ML-r²SCAN gives a neutral Ca vacancy (V_Ca) in Ca3 Ge1 (Pm-3m, #221) (at the Ca-rich extreme) a defect formation energy of 0.57 eV.
ML-r2SCAN+rVV10 gives a neutral Sb vacancy in Tb6RhSb2 (P-62m) (Sb-rich) a defect formation energy of 4.35 eV.